According to ML-r2SCAN+rVV10, Cd5Mg5TeSe8S in P3m1 has a longitudinal sound speed of 3.96 km/s. At the ML-r2SCAN+U level, MnSeSnO6 in P-31c shows a longitudinal sound speed of 6.18 km/s. At the ML-r2SCAN level, Sc4Mn5Fe11Si8N2 in Pmmm shows a longitudinal sound speed of 6.70 km/s. According to ML-r2SCAN, MoVTa in P4/nmm has a longitudinal sound speed of 4.96 km/s. According to ML-r2SCAN, Ga2AuCo2Sc in P-3m1 has a longitudinal sound speed of 4.63 km/s. According to ML-r2SCAN, MoAgSi2 in P4mm has a longitudinal sound speed of 6.11 km/s. At the ML-r2SCAN level, Ca6Np2Cu9Ag3As14 in Cmm2 shows a longitudinal sound speed of 4.35 km/s. At the ML-r2SCAN level, Ba9Tb2Sn14Ir14 in P63mc shows a longitudinal sound speed of 3.55 km/s. According to ML-r2SCAN, W14PdNiZn6 in P3m1 has a longitudinal sound speed of 4.84 km/s. According to ML-r2SCAN, Ag2Y3Se in P4/mmm has a longitudinal sound speed of 4.18 km/s. According to ML-r2SCAN, K3POSe3 in Cm has a longitudinal sound speed of 3.19 km/s. At the ML-r2SCAN level, GaTe3Mo2 in C2/m shows a longitudinal sound speed of 2.91 km/s.